Surrogate-model predictions

When K on Si's site next to interstitial H in 3C-SiC in F-43m is calculated with ML-predicted HSE06 hybrid DFT (remark: shallow levels aren't counted), the (-/0) defect level above the top of the valence band is 1.07 eV. We ran ML-HSE06 hybrid DFT on a vacancy–beryllium defect pair (V<sub>Hf</sub>–Be<sub>i</sub>) in baddeleyite-type hafnia and found that its association energy (> 0 is attractive) for (V<sub>Hf</sub>–Be<sub>i</sub>)<sup>×</sup> formed from V<sub>Hf</sub>′′ + Be<sub>i</sub><sup>••</sup> is 3.52 eV.